Estimates for ideal, clean interfaces

Compound, Theory, Remark, Interfacial work of separation [J/m^2]
Ibam Ti6Ge5(010) on P6222 CrSi2(10-10), ML-estimated r²SCAN+rVV10, this method failed a lab check: work of separation, 3.73
cubic TiN(100)/tetragonal FeNi(101) interface, ML-estimated r²SCAN+rVV10, -, 2.42
Cmcm SrSn(010) on Im-3m W(110), ML-estimated r²SCAN+rVV10, -, 1.83
Pm-3m Cu3Au(100) on Fm-3m Co2MnGa(100), ML-estimated r²SCAN+rVV10, -, 3.7
Fm-3m PaN(100) on I41md TaP(001), ML-estimated r²SCAN+rVV10, -, 3.03
monoclinic ZrTe₃(001)/hexagonal Tc(0001) interface, ML-estimated r²SCAN+rVV10, -, 1.84
W(100) (Pm3̄n)/monoclinic BiVO₄(010) interface, ML-estimated r²SCAN+rVV10, this method failed a lab check: work of separation, 2.47
hexagonal YSi₂(112̄0)/trigonal Ag₂F(101̄0) interface, ML-estimated r²SCAN+rVV10, -, 1.79